Calculated results with some random noise added

Q: What does approximate r2SCAN give for the -2 state of interstitial C in HfO2 (polar orthorhombic)?
A: The kinetic barrier to long-range diffusion (along [0 0 1]) is 1.35 eV.

Q: What does approximate HSE06 give for the Al_Zr-Cl_O pair in monoclinic ZrO2 in P21/c?
A: The ε(0/-1) − E_V is 5.42 eV.